Machine-learning estimates for known or invented materials.

Formula, Symmetry, Method, Refr. index
Ag7HgHfTa7O24, R3, "ML-r2SCANh, of the electrons alone, at long wavelengths", 2.3
BiIn2GaSe6, P21/m, ML-r2SCAN and r2SCAN+rVV10, 2.9
CdSrMgSbAs, Cmc21, ML-HSE06, 3.1
SrCd(SeO4)2, R-3, ML-r2SCAN, 1.8
YCuZnAs2, P3m1, ML-HSE06, 3.9
CaAgSF, P4/nmm, ML-r2SCAN, 2.2
LaNbO4, C2/c, ML-HSE06, 2.0
Ba2MoO5, Pna21, ML-HSE06, 2.0
CaNb2Bi2O9, Pca21, "ML-r2SCAN, of the electrons alone, at long wavelengths", 2.3
M-NdTaO4, -, ML-r2SCAN, 2.1
ordered Sr1.5Ca1.5In2O6, P21/m, ML-r2SCAN, 2.0
KHoTeSe, Pbca, ML-r2SCAN and r2SCAN+rVV10, 2.4
Ba9Y2Si6O24, R-3, ML-r2SCAN, 1.8
ZnIrRhF8, P21/c, ML-r2SCAN, 1.9
MgHPO4, R-3, ML-r2SCAN and HSE06, 1.53
AuSbS, Pca21, ML-r2SCAN and r2SCAN+rVV10, 4.0
AgTcF5, C2/c, ML-HSE06, 1.61
CaB2C2, I4/mcm, ML-r2SCAN, 3.5
LaAgTi2O6, R32, ML-r2SCAN, 2.5
Rb2BO2F, Cmcm, ML-HSE06, 1.49
Mg3AlSbO7, I4mm, ML-HSE06, 1.8
ErCu3Ga4O12, Im-3, ML-HSE06, 2.4
SbP3O9, P-1, ML-r2SCAN and HSE06, 1.65
AcScGe2O7, C2, ML-r2SCAN, 1.9